The room-temperature ML-estimated a-axis lattice constant of Mg0.97Sb0.03S [P6_3mc, No. 186] comes to 5.683 ångströms.